Learned estimates of DFT results (not simulated directly)

ML-HSE06 run on a-Se41S39Sb14Ga6 (remark: a learned potential made the glass) finished: predicted band gap Eg excluding band-tail states = 1.77 eV
ML-r²SCAN run on a-La0.52Si0.48O1.27N0.32 (remark: a learned potential made the glass) finished: predicted band gap including tail states = 3.45 eV
ML-HSE06 run on a-Si49Se35Te16 (remark: a learned potential made the glass) finished: predicted band gap Eg excluding band-tail states = 2.18 eV
ML-HSE06 run on a-S85Ga8Ge7 (remark: a learned potential made the glass) finished: predicted band gap Eg excluding band-tail states = 2.72 eV
ML-HSE06 run on a-Se39Ge21Sb16Si12Te12 (remark: a learned potential made the glass) finished: predicted band gap Eg excluding band-tail states = 1.73 eV
ML-HSE06 run on amorphous Sc2O3/Y2O3/TiO2-doped SiO2 (6.6 mol% Sc2O3, 3.9 mol% Y2O3 and 3.3 mol% TiO2) (remark: a learned potential made the glass) finished: predicted band gap including tail states = 5.34 eV
ML-r²SCAN run on a-Al2O3-Sc2O3-SiO2 (molar ratio 52.6:22.8:24.6) (remark: a learned potential made the glass) finished: predicted band gap including tail states = 4.25 eV
ML-HSE06 run on a-Se35Ge34As22Te9 (remark: a learned potential made the glass) finished: predicted band gap Eg excluding band-tail states = 1.67 eV
ML-r2SCAN+D3 run on a-Si53As47 (remark: a learned potential made the glass) finished: predicted band gap Eg excluding band-tail states = 1.67 eV
ML-r2SCAN+D3 run on amorphous Ge26Si14Se49S11 (remark: a learned potential made the glass) finished: predicted band gap Eg excluding band-tail states = 1.92 eV
ML-r²SCAN run on a-Si0.66Mg0.29Ti0.05O0.95N0.51 (remark: a learned potential made the glass) finished: predicted band gap including tail states = 2.40 eV
ML-r2SCAN+D3 run on a-Se39Te33Si20As8 (remark: a learned potential made the glass) finished: predicted band gap Eg excluding band-tail states = 1.52 eV